These calculated values have been blurred a little, so none is exact.

For Pb2O3 (100) with a SiGe (110) overlayer, approximate r2SCAN+rVV10 gives the work of separation as 2.12 J/m².
What does approximate DFT-HSE06 give for the segregation energy (from the interior of Si) of P in place of Ge or Si at the interface of Si0.5Ge0.5 on Si(001) (1.69×10¹⁴ per cm²) (remark: the alloy is an ordered stand-in)? 0.00 eV.
In approximate HSE06 + spin-orbit coupling, the segregation energy from the bulk associated with As substituting for Si in plane 1 (site 1, 4 Si neighbors) at the a-Ni0.50Si0.50/Si interface, sample 3 is about -1.40 eV.
For Na (interstitial) at the boundary between the GaAs layer and the underlying Ge(001) (sheet concentration of 1.55×10¹⁴ atoms/cm²), the segregation energy (from the interior of Ge) at the approximate DFT-r2SCAN level of theory is -0.1 eV.
The value we adopt for the approximate DFT-r2SCAN segregation energy at the deepest site of a solid solution of gold in molybdenum at a temperature of 750 K is about -1.68 eV.
With the approximate DFT-r2SCAN functional, the transition level above valence band (0/-2) for Y on Ge's site next to interstitial H in α-quartz GeO2 (P3121) (remark: the host may rearrange around Y_Ge–H_i(-2); at or just beyond a band edge in HSE06) works out to about 4.57 eV.
Q: What is the approximate DFT-r2SCAN energy relative to the main interface site (in place of As, in the third atomic layer of GaAs) for Te in place of As or P at the interface of In0.5Ga0.5P on GaAs(001) (1.56×10¹⁴ per cm²)? A: about 0.0 eV.
Checked the approximate DFT-r2SCAN migration barrier (in all three dimensions) for the N–vacancy pair moving on the P sublattice in GaP (F-43m, no. 216, zinc-blende, +1 charge state) (remark: At the lowest form or the saddle a carrier is only weakly bound, and spreads over much of the supercell) and got 2.56 eV.
Note that the approximate DFT-r2SCAN unrelaxed work of separation for the a-HfO2/largely disordered SrTl interface, with 4.5 O/nm² at the interface (remark: a learned potential made the glass) is 2.58 J/m².
Turning to sulfur occupying the arsenic site at the boundary between the In0.25Ga0.75As layer and the underlying GaAs(001) (sheet concentration of 1.56×10¹⁴ atoms/cm²), the approximate DFT-r2SCAN segregation energy (from the interior of In0.25Ga0.75As) amounts to 0.09 eV.
